Predictions of a model fitted to DFT for materials that may not exist:

ML-r2SCAN gives an isolated Sc solute atom in Ru (Fm3̄m, cubic) an impurity solution energy relative to its pure element of -0.7 eV.
ML-r2SCAN gives KAgTa₂Po₄O₁₄(100) surface (P2₁, monoclinic) an ionization potential of 5.6 eV.